Estimates for ideal, clean interfaces

We ran ML-predicted r²SCAN+rVV10 on the tetragonal CoPt(100)/hexagonal ThNi2(10-10) interface and found that its separation work is 4.69 J m⁻².

We ran ML-predicted r²SCAN+rVV10 on Immm Nb3B4(101) on P63/m Nb3Se4(10-10) and found that its separation work is 2.16 J m⁻².

We ran ML-predicted r²SCAN+rVV10 on F-43m BP(110) on P63/mmc WSe2(0001) and found that its separation work is 0.32 J m⁻².

We ran ML-predicted r²SCAN+rVV10 on the cubic cobalt(111)/cubic scandium antimonide (100) interface and found that its separation work is 2.32 J m⁻².

We ran ML-predicted r²SCAN+rVV10 on the hexagonal PtSn(10-11)/hexagonal rhenium(10-10) interface and found that its separation work is 3.4 J m⁻².

When Cmcm CaTi2O4(001) on C2/c GdNbO4(110) is calculated with ML-predicted r²SCAN+rVV10 (remark: this method failed a lab check: work of separation), the separation work is 1.74 J m⁻².

When a lead(111)/calcium hexaboride-structured lanthanum hexaboride (111) stack is calculated with ML-predicted r²SCAN+rVV10 (remark: this method has passed no lab check, and failed one on pairs that react), the ideal work of separation (W_sep) is 0.81 J m⁻².

We ran ML-predicted r²SCAN+rVV10 on Pnma NiGe(101) on R-3m RbTmO2(10-14) (remark: this method failed a lab check: work of separation) and found that its separation work is 1.48 J m⁻².

We ran ML-predicted r²SCAN+rVV10 on the tantalum nitride (11-20) [P-6m2]/hexagonal Al5C3N(0001) interface (remark: this method failed a lab check: work of separation) and found that its separation work is 2.69 J m⁻².

When the hexagonal lithium peroxide (11-20)/cubic thorium dioxide (110) interface is calculated with ML-predicted r²SCAN+rVV10, the separation work is 1.48 J m⁻².

We ran ML-predicted r²SCAN+rVV10 on the cubic gold(111)/hexagonal BaAgSb(10-10) interface (remark: this method failed a lab check: work of separation) and found that its separation work is 1.31 J m⁻².

When the cubic lithium fluoride (100)/tetragonal AlInP2(112) [zincblende (110)] interface is calculated with ML-predicted r²SCAN+rVV10, the separation work is 0.43 J m⁻².

We ran ML-predicted r²SCAN+rVV10 on the tetragonal indium(101)/orthorhombic iridium monosilicide (101) interface and found that its separation work is 1.96 J m⁻².

We ran ML-predicted r²SCAN+rVV10 on Im-3m Na(110) on Pm-3m BaMoO3(111) and found that its separation work is 1.02 J m⁻².

We ran ML-predicted r²SCAN+rVV10 on the cubic copper(111)/hexagonal magnesium telluride (10-10) interface (remark: this method failed a lab check: work of separation) and found that its separation work is 1.11 J m⁻².

When the hexagonal erbium(0001)/cubic ZrMo2(110) interface is calculated with ML-predicted r²SCAN+rVV10, the separation work is 3.49 J m⁻².

We ran ML-predicted r²SCAN+rVV10 on the orthorhombic zirconium disilicide (010)/tetragonal dimolybdenum nitride (100) interface and found that its separation work is 3.35 J m⁻².

When the hexagonal niobium digermanide (0001)/trigonal silicon ditelluride (10-10) interface is calculated with ML-predicted r²SCAN+rVV10, the separation work is 1.45 J m⁻².

We ran ML-predicted r²SCAN+rVV10 on Im-3m W(100) on P-31m Ta2N(10-10) and found that its separation work is 4.78 J m⁻².

When the hexagonal niobium digermanide (10-10)/trigonal germanium dioxide (10-11) interface is calculated with ML-predicted r²SCAN+rVV10 (remark: this method failed a lab check: work of separation), the separation work is 2.41 J m⁻².

When the cubic cesium hexachloroplatinate (110)/cubic zirconia(110) interface is calculated with ML-predicted r²SCAN+rVV10, the separation work is 0.43 J m⁻².

When Cmcm ScGe(111) on Fm-3m ZrN(100) is calculated with ML-predicted r²SCAN+rVV10, the separation work is 1.86 J m⁻².

We ran ML-predicted r²SCAN+rVV10 on the monoclinic Pt6Si5(001)/rhombohedral indium monoselenide (0001) interface (remark: this method failed a lab check: work of separation) and found that its separation work is 0.61 J m⁻².

When the tetragonal CuAu(101)/cubic FeCo(110) interface is calculated with ML-predicted r²SCAN+rVV10, the separation work is 3.2 J m⁻².